Approximate values from a learned model for possibly hypothetical materials (not first-principles results)

ML-r2SCAN with HSE06 band edges run on Cu₂MgS₄Sn (space group No. 121), Al_Sn center (remark: further charges may be stable) finished: (0/-) CTL above the VBM = 0.10 eV
ML-r2SCAN+rVV10 with HSE06 band edges run on Ba2OTe (space group P4/nmm), K on Ba's site (remark: further charges may be stable) finished: (0/-) CTL above the VBM = 0.27 eV
ML-r2SCAN with HSE06 band edges run on CCl₂Mg₉O₁₆Sn₅ (space group No. 56), Sn_Cl center (remark: further charges may be stable) finished: (0/-) CTL above the VBM = 2.09 eV
ML-r2SCAN with HSE06 band edges run on Mg2SiSe4 (space group I-42m), Nb on Si's site (remark: further charges may be stable) finished: (0/-) CTL above the VBM = 2.86 eV
ML-r2SCAN with HSE06 band edges run on RbBe2(BTe3)Cl2 (space group R32), Rb vacancy (remark: further charges may be stable) finished: (0/-) CTL above the VBM = 0.53 eV
ML-r2SCAN with HSE06 band edges run on Mg2C (space group Fm-3m), Ni on Mg's site (remark: further charges may be stable) finished: (0/-) CTL above the VBM = 0.82 eV
ML-r2SCAN+rVV10 with HSE06 band edges run on As₂Cd₂In₂MgSSe₂ (space group No. 44), V_As center (remark: further charges may be stable) finished: (0/-) CTL above the VBM = 0.96 eV
ML-HSE06 run on Ag₂OSiTe₂ (space group No. 36), V_Ag center (remark: further charges may be stable) finished: (0/-) CTL above the VBM = 0.06 eV
ML-r2SCAN with HSE06 band edges run on ClORh (space group No. 216), C_O center (remark: further charges may be stable) finished: (0/-) CTL above the VBM = 1.77 eV
ML-r2SCAN+rVV10 with HSE06 band edges run on Hg₃Mg₆Na₄S₂Se₉ (space group No. 2), Li_Mg center (remark: further charges may be stable) finished: (0/-) CTL above the VBM = 0.63 eV
ML-DD-RSH-CAM run on AgCaS₃Sc (space group No. 11), Mg_Sc center (remark: further charges may be stable) finished: (0/-) CTL above the VBM = 0.05 eV
ML-HSE06 run on O₃TiZn (space group No. 148), Hᵢ center (remark: further charges may be stable) finished: (0/-) CTL above the VBM = 4.32 eV
ML-HSE06 run on GeO₆Se₂ (space group No. 14), In_O center (remark: further charges may be stable) finished: (0/-) CTL above the VBM = 3.98 eV
ML-r2SCAN with HSE06 band edges run on Si (space group No. 63), As_Si center (remark: further charges may be stable) finished: (0/-) CTL above the VBM = 1.22 eV
ML-r2SCAN with HSE06 band edges run on Zn2In5GaGe2N10 (space group P-1), interstitial N (remark: further charges may be stable) finished: (0/-) CTL above the VBM = 1.70 eV
ML-HSE06 run on CdIn₄P₄Se (space group No. 160), N_Se center (remark: further charges may be stable) finished: (0/-) CTL above the VBM = 0.03 eV
ML-HSE06 run on LaN₄TaZn₂ (space group No. 31), vanadium-for-Ta substitution (remark: further charges may be stable) finished: (0/-) CTL above the VBM = 2.50 eV
ML-HSE06 run on Cu₂GaInSe₂Te₂ (space group No. 5), Mg_In center (remark: further charges may be stable) finished: (0/-) CTL above the VBM = 0.04 eV
ML-HSE06 run on CaIn2P2 (space group P63/mmc), Ni on P's site (remark: further charges may be stable) finished: (0/-) CTL above the VBM = 0.14 eV
ML-r2SCAN with HSE06 band edges run on O₄PdTe (space group No. 15), N_O center (remark: further charges may be stable) finished: (0/-) CTL above the VBM = 2.22 eV
ML-HSE06 run on F₅GaMg (space group No. 20), Sn_Ga center (remark: further charges may be stable) finished: (0/-) CTL above the VBM = 6.42 eV
ML-r2SCAN+rVV10 with HSE06 band edges run on As₁₀Ca₃Zn₃ (space group No. 214), C_As center (remark: further charges may be stable) finished: (0/-) CTL above the VBM = 0.08 eV
ML-r2SCAN with HSE06 band edges run on chalcopyrite CuInTe₂, V_Cu center (remark: further charges may be stable) finished: (0/-) CTL above the VBM = 0.03 eV
ML-HSE06 run on MgSe₃Zn₂ (space group No. 9), C_Se center (remark: further charges may be stable) finished: (0/-) CTL above the VBM = 0.84 eV
ML-r2SCAN with HSE06 band edges run on Ag₃Ge₃P₆Sn₂ (space group No. 217), O_P center (remark: further charges may be stable) finished: (0/-) CTL above the VBM = 0.11 eV
ML-r2SCAN with HSE06 band edges run on Li₁₄O₁₄Pb₃Rb₂ (space group No. 71), Pd_Pb center (remark: further charges may be stable) finished: (0/-) CTL above the VBM = 2.68 eV
ML-r2SCAN+rVV10 with HSE06 band edges run on As₂OSr₄ (space group No. 139), Li_Sr center (remark: further charges may be stable) finished: (0/-) CTL above the VBM = 0.12 eV
ML-r2SCAN with HSE06 band edges run on AgAlSe₂ (space group No. 122), Ti_Al center (remark: further charges may be stable) finished: (0/-) CTL above the VBM = 2.26 eV
ML-r2SCAN with HSE06 band edges run on BCuSe₂ (space group No. 122), N_Se center (remark: further charges may be stable) finished: (0/-) CTL above the VBM = 0.05 eV
ML-r2SCAN with HSE06 band edges run on CaGa₂O₄ (space group No. 11), Oᵢ center (remark: further charges may be stable) finished: (0/-) CTL above the VBM = 2.97 eV
ML-HSE06 run on Cr₅NaSe₈ (space group No. 12), P_Cr center (remark: further charges may be stable) finished: (0/-) CTL above the VBM = 1.02 eV
ML-r2SCAN+rVV10 with HSE06 band edges run on Cd₂Se₃Zn (space group No. 12), Fe_Zn center (remark: further charges may be stable) finished: (0/-) CTL above the VBM = 2.10 eV